Calculated results with some random noise added

## monoclinic HfO2 [P21/c], Ba on Hf's site next to W on Hf's site
approximate HSE06 results
remark: the host may rearrange around Ba_Hf–W_Hf(+3); the host may rearrange around Ba_Hf(+1); a lower state of Ba_Hf(+1) may be missing
binding energy of the +3 complex: -0.51 eV